# Approximate values from a learned model for known or invented materials (not simulated directly)

monoclinic Ce3 Dy3 S11 Sc3 (Pm), Ce_Dy–Dy_Ce double antisite, charge: 0; ML-r2SCAN meta-GGA; swap energy ΔE_swap for two nearby atoms -0.1 eV
tetragonal Ba2 Ca4 Cd3 Hg3 Te12 (I4mm); ML-r2SCAN meta-GGA; estimated Eg 0.8 eV
amorphous TaAlO4/4H-SiC; ML-r2SCAN with hybrid band edges (remark: a learned potential made the glass; this method failed a lab check); conduction band offset (barrier for electrons) 0.6 eV
hexagonal ZnS(10-10) contacted by tetragonal Mo2N(001); ML-r2SCAN+rVV10 with HSE06 band edges (remark: this method failed a lab check); electron injection barrier 1.2 eV
tetragonal Al3 Ca3 La3 Zn14 (P-42m); ML-r2SCAN meta-GGA; estimated Eg 0.0 eV
rhombohedral Cu1 Ni1 (R-3m), (0001) facet; ML-r2SCAN meta-GGA; workfunction 4.9 eV
amorphous Zn45Ge31Sn24 oxide; ML-r2SCAN+rVV10 (remark: a learned potential made the glass); Young's modulus (Y) 94 GPa
amorphous B43Si32W25 oxide; ML-r2SCAN+rVV10 (remark: a learned potential made the glass); mass density ρm 3.3 g cm⁻³
orthorhombic In7 Mg11 Rh2 (Cmm2); ML-r2SCAN meta-GGA; bulk modulus B 56 GPa
amorphous SiO2/InGaP2; ML-r2SCAN with hybrid band edges (remark: a learned potential made the glass; this method failed a lab check); conduction band offset (barrier for electrons) 3.9 eV
monolayer ZrNCl on a graphite electrode; ML-r2SCAN+rVV10; unrelaxed separation energy per unit area 0.3 J m-2
hexagonal K6 N4 W1 (P63mc); ML-HSE06 hybrid DFT; estimated Eg 2.3 eV
monoclinic K1 Na1 Np1 S6 Y2 (P21/m); ML-r2SCAN+U+rVV10 and HSE06; high-frequency dielectric constant 4.6
GaAs0.3125Sb0.6875/ZnSe on In0.25Ga0.75As(001); ML-HSE06+SOC (remark: this method failed a lab check); conduction band offset Ec(ZnSe) − Ec(GaAs0.3125Sb0.6875) -0.1 eV
amorphous P0.8La0.2O1.5/4H-SiC; ML-r2SCAN with hybrid band edges (remark: a learned potential made the glass; this method failed a lab check); conduction band offset (barrier for electrons) 3.9 eV
tetragonal Al12 As8 In4 Mg4 Ta3 Ti1 (P-4m2); ML-r2SCAN meta-GGA; estimated Eg 0.0 eV
tetragonal Cl1 Cr1 O3 Sr2 (P4/nmm); ML-r2SCAN+U and HSE06; static dielectric constant 12
tetragonal As1 Ge1 Pd3 Ru1 (P-4), (310) facet; ML-DFT (PBEsol); surface energy per unit area 1.5 J m-2
cubic Cu4 Gd1 Li1 O8 (F-43m); ML-r2SCAN+U; formation enthalpy -1.3 eV/atom
triclinic Ni9 O10 Ra1 (P-1), (101) facet, from the bulk band edges; ML-r2SCAN+U; VBM depth below vacuum 4.3 eV
orthorhombic Bi1 Co1 Tb1 (Pnma); ML-r2SCAN meta-GGA; bulk modulus B 76 GPa
Cu6Fe2Ag (Immm), Ag and Fe on each other's sites, charge: 0; ML-r2SCAN meta-GGA; swap energy ΔE_swap for two nearby atoms -0.2 eV
Pd2PtZn3 (P4/mmm); ML-r2SCAN meta-GGA; estimated Eg 0.0 eV
amorphous Al0.6Si0.4N1.13/monolayer WS2; ML-r2SCAN with hybrid band edges (remark: a learned potential made the glass; this method failed a lab check); conduction band offset (barrier for electrons) 1.3 eV
rhombohedral Cl1 I1 In1 Tl1 (R3m); ML-r2SCAN+rVV10; estimated Eg 1.8 eV
hexagonal Ba5 O9 W2 (P63/mmc); ML-HSE06 hybrid DFT; formation enthalpy -2.5 eV/atom
monolayer ZrS3 on a Cd(10-10) electrode; ML-r2SCAN+rVV10; unrelaxed separation energy per unit area 0.4 J m-2
monoclinic Ac2 Pd2 Si1 (C2/c), neutral Pd vacancy, Pd-rich limit; ML-r2SCAN meta-GGA; E_form 1.9 eV
ZnGa4As4S (R3m), interstitial H, in the growth that favours it most; ML-r2SCAN with HSE06 band edges (remark: further charges may be stable); ΔHf (EF = E_VBM + Eg/2) 2.0 eV
Fd-3m La2Sn2O7(100) on Fd-3m Ge(110); ML-r2SCAN+rVV10 (remark: this method failed a lab check); work of separation 1.9 J m-2
orthorhombic As2 Li1 S1 Sc3 Te1 (Pmmm); ML-r2SCAN meta-GGA; free-carrier plasma frequency 1.7 eV
rhombohedral As1 Ba2 F1 (R-3m); ML-r2SCAN meta-GGA; isotopically pure average lattice thermal conductivity at room temperature (r2SCAN, BTE) 1.7 W/(m·K)